Values estimated by a neural network for known or invented materials (not simulated directly)

According to ML-r²SCAN+rVV10, a CuPd (110)/VSi-terminated trivanadium silicide (001) stack (remark: this method failed a lab check) has a work of separation of 4.12 J/m².
At the ML-r²SCAN+rVV10 level, a titanium aluminide (101)/Ca-terminated calcium zirconate (010) stack (remark: this method failed a lab check) shows a work of separation of 1.38 J/m².
At the ML-r²SCAN+rVV10 level, a rhenium (0001)/scandium oxide (110) stack (remark: this method failed a lab check) shows a work of separation of 1.52 J/m².
According to ML-r²SCAN+rVV10, a thallium (0001)/Hf-terminated strontium hafnate (101) stack (remark: this method failed a lab check) has a work of separation of 0.66 J/m².
According to ML-r²SCAN+rVV10, a lithium (110)/bixbyite-type indium oxide (110) stack (remark: this method failed a lab check) has a work of separation of 2.54 J/m².
According to ML-r²SCAN+rVV10, Ir(111) on WO2(111) (tugarinovite structure) (remark: this method failed a lab check) has a work of separation of 2.22 J/m².
At the ML-r²SCAN+rVV10 level, a gold (111)/strontium orthotitanate (001) stack (remark: this method failed a lab check) shows a work of separation of 0.82 J/m².
According to ML-r²SCAN+rVV10, a rhodium (001)/tungsten trioxide (010) stack (remark: this method failed a lab check) has a work of separation of 0.92 J/m².
According to ML-r²SCAN+rVV10, a nickel (111)/tungsten dioxide (111) stack (remark: this method failed a lab check) has a work of separation of 2.20 J/m².
At the ML-r²SCAN+rVV10 level, a magnesium (0001)/Ta-terminated tungsten carbide-type tantalum nitride (10−11) stack (remark: this method failed a lab check) shows a work of separation of 2.46 J/m².
At the ML-r²SCAN+rVV10 level, a gold (001)/vanadium monoboride (111) stack (remark: this method failed a lab check) shows a work of separation of 2.99 J/m².
At the ML-r²SCAN+rVV10 level, a platinum (111)/platinum silicide (111) stack (remark: this method failed a lab check) shows a work of separation of 3.59 J/m².